Properties predicted by machine learning (not calculations)

With ML-r2SCAN+rVV10 with HSE06 band edges, we obtain for Fm-3m HfO2(110) on P21/c SrNb2O6(011) a VBO (film − the substrate) of 0.45 eV. Calculations on the In0.6875Ga0.3125As0.625Sb0.375/In0.125Al0.1875Ga0.6875Sb interface on Al0.125Ga0.875Sb(001) with ML-HSE06 with spin–orbit coupling (remark: this method failed a lab check) yield a VBO (first layer − the second layer) of -0.23 eV. With ML-r2SCAN, we obtain for Ga0.76La0.24O1.369N0.087 glass (remark: a learned potential made the glass) an energy of formation of -2.49 eV atom⁻¹. With ML-r2SCAN with HSE06 band edges, we obtain for tellurium on the iodine site in monoclinic Pb2CdO2I2 (space group C2/m) (in the growth environment that most promotes this defect) (remark: further charges may be stable) a formation energy ΔEf with the Fermi level at the center of the bandgap of 0.48 eV. With ML-r2SCAN, we obtain for the (01-12) surface of Al2Ga2SbPd9Au (space group P3m1) an E_vac − EF of 4.73 eV. Calculations on monoclinic Cs2BaI4(20-1) surface (space group C2) with ML-r2SCAN yield an E_surf of 0.11 J m⁻². Calculations on Ca2V2O7(100) on tetragonal ZrO2(100) with ML-r2SCAN+rVV10 with HSE06 band edges yield a VBO (film − the substrate) of -0.47 eV. With ML-r2SCAN+rVV10, we obtain for cubic Ca3LaBi3 (space group P2_13) an electron effective mass m* of 2.27 mₑ.